Values estimated by a neural network for materials that may not exist (not calculations)

amorphous (ZnO)0.79(MgO)0.123(WO3)0.062(Ga2O3)0.026 by ML-r2SCAN+rVV10 (remark: a learned potential made the glass) → E-modulus 91 GPa
amorphous Si0.65Hf0.35O1.66N0.226 by ML-r2SCAN+rVV10 (remark: a learned potential made the glass) → E-modulus 96 GPa
amorphous Ge26As32Te42 (at.%) by ML-r2SCAN+rVV10 (remark: a learned potential made the glass) → E-modulus 25 GPa
amorphous (HfO2)0.57(TiO2)0.27(ZrO2)0.16 by ML-r2SCAN+rVV10 (remark: a learned potential made the glass) → E-modulus 142 GPa
amorphous Zr27B11Te54Se8 by ML-r2SCAN+rVV10 (remark: a learned potential made the glass) → E-modulus 30 GPa
amorphous (La2O3)0.607(Nb2O5)0.262(WO3)0.131 by ML-r2SCAN+rVV10 (remark: a learned potential made the glass) → E-modulus 76 GPa
amorphous Hf0.47Zr0.3Al0.23O0.79N0.73 by ML-r2SCAN+rVV10 (remark: a learned potential made the glass) → E-modulus 160 GPa
amorphous Fe52Co17Mg14B17 (at.%) by ML-DFT-r2SCAN (remark: a learned potential made the glass; the modulus is about 15% above a fully relaxed glass's) → E-modulus 135 GPa
amorphous (ZrO2)0.32(WO3)0.28(SrO)0.21(TiO2)0.19 by ML-r2SCAN+rVV10 (remark: a learned potential made the glass) → E-modulus 71 GPa
amorphous Ca45Ir20Si30H5 (at.%, 1.587 g/cm3) by ML-r2SCAN+rVV10 (remark: a learned potential made the glass) → E-modulus 44 GPa
amorphous Sn61Si30Zn9 oxide by ML-r2SCAN+rVV10 (remark: a learned potential made the glass) → E-modulus 97 GPa
amorphous Ge43As4Sb19Te34 (at.%) by ML-r2SCAN+rVV10 (remark: a learned potential made the glass) → E-modulus 34 GPa
amorphous Sb30Se58Te9S3 by ML-r2SCAN+rVV10 (remark: a learned potential made the glass) → E-modulus 20 GPa
amorphous Ca0.4Si0.37Sr0.23O0.788N0.388 by ML-r2SCAN+rVV10 (remark: a learned potential made the glass) → E-modulus 83 GPa
amorphous Si0.67La0.22Al0.11O0.532N0.868 by ML-r2SCAN+rVV10 (remark: a learned potential made the glass) → E-modulus 141 GPa
amorphous (In2O3)0.429(SiO2)0.571 by ML-r2SCAN+rVV10 (remark: a learned potential made the glass) → E-modulus 89 GPa
amorphous SnO2–ZrO2 (77 mol% SnO2, 23 mol% ZrO2) by ML-r2SCAN+rVV10 (remark: a learned potential made the glass) → E-modulus 130 GPa
amorphous (Al2O3)0.632(GeO2)0.246(La2O3)0.123 by ML-r2SCAN+rVV10 (remark: a learned potential made the glass) → E-modulus 123 GPa
amorphous Sn56Sb12Se32 (at.%) by ML-r2SCAN+rVV10 (remark: a learned potential made the glass) → E-modulus 34 GPa
amorphous Co33Ge67 (at.%) by ML-DFT-r2SCAN (remark: a learned potential made the glass; the modulus is about 15% above a fully relaxed glass's) → E-modulus 89 GPa
amorphous Mg68B32 (at.%) by ML-DFT-r2SCAN (remark: a learned potential made the glass; the modulus is about 15% above a fully relaxed glass's) → E-modulus 54 GPa
amorphous In25Ge19Te56 (at.%) by ML-r2SCAN+rVV10 (remark: a learned potential made the glass) → E-modulus 27 GPa
amorphous Ni41Hf27Pb23Ti9 oxide by ML-r2SCAN+rVV10 (remark: a learned potential made the glass) → E-modulus 79 GPa
amorphous Mg32W18N28H22 (at.%, 2.636 g/cm3) by ML-r2SCAN+rVV10 (remark: a learned potential made the glass) → E-modulus 182 GPa